Machine-learning estimates, not calculations

{"formula": "Co(0001) on YB-ended YB2(11−21) (aluminium diboride structure)", "xc": "ML-estimated r2SCAN+rVV10", "remark": "this method has passed no lab check, and failed one on pairs that react", "separation work [J/m2]": 3.87}
{"formula": "P4/mmm FeNi(101) on R-3c InF3(0001)", "xc": "ML-estimated r2SCAN+rVV10", "remark": "this method failed a lab check: work of separation", "ideal work of separation (W_sep) [J/m2]": 1.29}
{"formula": "Im-3m V(100) on P-4m2 AlInP2(100) [zincblende (110)]", "xc": "ML-estimated r2SCAN+rVV10", "remark": "this method failed a lab check: work of separation", "ideal work of separation (W_sep) [J/m2]": 3.22}
{"formula": "tetragonal Ti4O5(101)/body-centered cubic W(111) interface", "xc": "ML-estimated r2SCAN+rVV10", "ideal work of separation (W_sep) [J/m2]": 4.36}
{"formula": "P4/nmm AgLaOS(001) on Fd-3m Co3O4(100)", "xc": "ML-estimated r2SCAN+rVV10", "ideal work of separation (W_sep) [J/m2]": 2.17}
{"formula": "rhombohedral SrSn2As2(0001)/rhombohedral BaSnF6(11-20) interface", "xc": "ML-estimated r2SCAN+rVV10", "remark": "this method failed a lab check: work of separation", "ideal work of separation (W_sep) [J/m2]": 0.28}
{"formula": "orthorhombic TiSi(110)/cubic CsAu(110) interface", "xc": "ML-estimated r2SCAN+rVV10", "remark": "this method failed a lab check: work of separation", "ideal work of separation (W_sep) [J/m2]": 1.06}
{"formula": "tetragonal SrHCl(001)/rhombohedral KTbS2(0001) interface", "xc": "ML-estimated r2SCAN+rVV10", "ideal work of separation (W_sep) [J/m2]": 0.14}